Machine-learning estimates for real and hypothetical materials.

With ML-r2SCAN+rVV10, we obtain for rhombohedral MoS2(0001)/Y2O3(110) (remark: this method failed a lab check) a work of separation W_sep of 0.44 J/m^2. Calculations on the In0.25Al0.6875Ga0.0625N/CdZnO (6.25% Cd) interface, coherently strained to (0001)-oriented ZnO with ML-HSE06+SOC (remark: this method failed a lab check) yield a valence-band offset (In0.25Al0.6875Ga0.0625N minus Cd0.0625Zn0.9375O) of -0.29 eV. Calculations on a-SiO2 with a Co3Mo metal gate with ML-DFT (r2SCAN) (remark: a learned potential made the glass) yield a work of separation with slabs frozen at the interface geometry of 1.10 J/m^2. With ML-DFT (r2SCAN), we obtain for Y2CaPt9 (space group R-3m) a plasma frequency of 3.52 eV. With ML-HSE06+SOC, we obtain for the AlGaP (50% Al)/In0.125Ga0.875As0.4375P0.5625 interface, coherently strained to (001)-oriented Al0.5625Ga0.4375P (remark: this method failed a lab check) a conduction-band offset (In0.125Ga0.875As0.4375P0.5625 minus Al0.5Ga0.5P) of 0.26 eV. Calculations on the (110) surface plane of RbNaTlGaF6 (space group F-43m) with ML-DFT (r2SCAN) yield an IP of 7.18 eV. Calculations on amorphous Hf70Ta26Li4 oxide with ML-r2SCAN with HSE06's shift (remark: a learned potential made the glass; this method failed a lab check) yield a predicted Tauc gap energy ET of 4.98 eV. With ML-DFT (r2SCAN), we obtain for SiPd2Au5 (space group Immm) a predicted bandgap energy of 0.00 eV.